Neural-network predictions for known or invented materials (not first-principles results):

ML-r2SCAN+rVV10 with HSE06 band edges run on I41md NbAs(001) on Fdd2 Sr3P4(110) (remark: this method failed a lab check) finished: electron barrier height = 0.50 eV